Estimates for ideal, clean interfaces

formula, theory, remark, work per unit area to separate the interface into two free surfaces [J/m2]
CsCl-type YbPd(110) on trigonal Sm₂O₂S(0001), surrogate r2SCAN+rVV10, this method failed a lab check: work of separation, 1.32
Pmmn Cu3Al(001) on I4/mcm Co2B(101), surrogate r2SCAN+rVV10, -, 3.39